The numbers that follow are not calculations or measurements: all are machine-learned estimates of what the specified method would give. Some random noise has been added.

When the 1NN complex of a single Ta atom replacing Ge with a vacancy left by a missing Ge atom in SiGe is treated with ML-predicted HSE06, the pairing energy (isolated neutral defects minus neutral pair, positive if bound) is 2.65 eV.
With ML-predicted HSE06, the pair binding energy (energy of the isolated neutral defects minus that of the neutral pair) for an interstitial B atom as a nearest neighbour of substitutional Cr on the Si site in SiGe, ordered as zinc blende (the real alloy is random) is about 2.76 eV.
What does ML-predicted HSE06 give for the interstitial trapping energy (energy before capture minus energy after, neutral charge states throughout) of the complex formed when an interstitial N atom joins a vacancy decorated with three Se on adjacent substitutional sites in germanium? 1.50 eV.
Note that the ML-predicted r2SCAN relaxed film-substrate work of separation for a film of Al(001) on Ga2O3(010) (β-gallia structure) with 1.3e15 atoms/cm² of C at the interface (remark: not checked against measurements) is 1.5 J/m2.
In the ML-predicted r2SCAN+rVV10 description of a film of Ta(110) on YAlO3(100) (orthorhombic perovskite structure) with 14.5 B atoms per square nanometre at the interface (remark: this method failed a lab check: a work of adhesion's change between two substrates), the relaxed work of adhesion is about 1.79 J/m².
For V(110) on fluorite-type NiSi2(110) with Cl at 12.2 atoms per nm² trapped beneath the film (remark: not checked against measurements), the film-substrate work of separation (including relaxation, with the impurity remaining on the surface where it is more stable) at the ML-predicted r2SCAN level of theory is 0.4 J/m².
The ML-predicted r2SCAN+rVV10 number for the work of separation (relaxed separated slabs minus the joined interface, per unit area, with the impurity on its preferred side) of the Os(0001)/C-ended tungsten carbide-type WC(0001) interface with 11.4 B atoms per square nanometre (remark: this method has passed no lab check, and failed one on pairs that react) is about 3.04 J/m².
Density functional theory with ML-predicted r2SCAN puts the work of separation for Cu3Au(111) on IrO2(110) (rutile structure) with a sheet density of 7.5e14 N atoms per cm² where the two meet (remark: not checked against measurements) at about 0.2 J/m2.
If ML-predicted HSE06 is used for the P3V cluster in germanium with the Cr interstitial attached, the resulting trapping energy (energy released when the neutral cluster binds one more neutral interstitial) is 3.7 eV.
